ML-DFT (r2SCAN) gives MgRhAu6 (P4/mmm) an optical reflectivity R at 633 nm of 64.3 %.